# A fitted model's guesses for possibly hypothetical materials

LuCd2InAg2S6 in Pmn2_1, no. 31 by ML-r2SCAN shifted to the HSE06 gap -> coefficient of direct absorption for 589 nm light 0.4 per μm
LiCuSi2B12 in Pc, no. 7 by ML-DFT (r2SCAN) -> magnetic moment per atom 0.000 μB/atom